Calculated results with some random noise added

| crystal | case | functional | transition level above valence band (+2/0) [eV] |
|---|---|---|---|
| m-HfO2 | complex formed by hafnium-site zirconium and the oxygen self-interstitial | approximate hybrid DFT (HSE06) | 0.7 |